Ni2MgBa3 (space group C2/c, monoclinic) by ML-r2SCAN+rVV10 → predicted band gap 0.00 eV